Estimated by a model fitted to DFT

a film of P6_3/mmc LiNbO2(0001) on Fm-3m RbI(110) was studied in surrogate r2SCAN+rVV10, where its work of interfacial separation equals 0.42 J m⁻². a film of I4/mmm MoSi2(001) on Pnma GdScO3(001) was studied in surrogate r2SCAN+rVV10 (remark: this method failed a lab check: work of separation), where its work of interfacial separation equals 2.22 J m⁻².